ML-r2SCAN with HSE06 band edges predicts that Sr on Ag's site in AgInS2 (space group I-42d) (remark: further charges may be stable) has a donor level (+/0) above Ev of 1.44 eV.
ML-r²SCAN predicts that glassy AlHfYOx (Al:Hf:Y = 43:36:21) (remark: a learned potential made the glass) has a dielectric constant κ (static) of 14.8.
ML-r²SCAN predicts that Sr6SnGeO2 (space group Cmcm) has a formation energy of -1.62 eV atom⁻¹.
ML-r2SCAN+rVV10 predicts that amorphous Si50Zr32Al18 oxynitride with 59% N (remark: a learned potential made the glass) has a Young's modulus of 162 GPa.
ML-r²SCAN gives Ba4Ti5P5(130) surface (space group Cmcm) a work function φ of 2.60 eV.
ML-r2SCANh gives Na7PPdO7 (space group P63mc) an estimated bandgap energy of 2.66 eV.
ML-r²SCAN predicts that Cd2ScTaO6 (space group Fm-3m) (remark: without LO-TO splitting) has a top zone-centre optical mode of 842 1/cm.
ML-r²SCAN predicts that Ag and Nb on each other's sites in Ag7NbO6 (space group R3) (charge: 0) has an E_f (close antisite pair) of 2.41 eV.
ML-HSE predicts that K2PdS8O26 (space group P-1) has an estimated bandgap energy of 3.81 eV.
ML-r²SCAN predicts that Sc5Al25Pd2Pt3(112) surface (space group P4/mmm) has a work function φ of 4.29 eV.
ML-r²SCAN gives Sc6As3Se2S(001) surface (space group C2/m) a work function φ of 3.83 eV.
ML-r²SCAN predicts that ZrNiIrPd (space group Pmmm) has a shear modulus G of 104 GPa.